Estimates, from a fitted model

Columns: ML-estimated energy gap [electron volts]; ML-estimated static dielectric constant ε_s
GaPtSbO6 | 2.57 12.2
Zn0.96Hg0.04Se (F-43m, cubic) | 2.33 9.4
Ca0.95Zn1.92Be0.08P2 | 1.74 16.3
Cd0.63Mg0.37Te | 2.23 9.0
CdSiAg2Se4 | 2.01 9.6
magnesium germanium phosphide (MgGeP2) (I-42d, tetragonal) | 2.08 10.8
SnIn3SbTe7 | 0.70 51
GeBiBO4 | 3.22 15.3